Machine-learning estimates

When K3Sr2Cr3Sn4F24 (P-1) is calculated with ML-r2SCAN+U, the bulk elastic modulus is 30.7 GPa.
We ran ML-DFT (r2SCAN) on BaCa2Si2O7 (Cmcm, no. 63) and found that its bulk elastic modulus is 92 GPa.
We ran ML-r2SCAN+rVV10 on SrScCuS3 (Pnma, no. 62) and found that its bulk elastic modulus is 70 GPa.
We ran ML-DFT (r2SCAN) on Sc2AgAl (Fm-3m, no. 225) and found that its bulk elastic modulus is 85 GPa.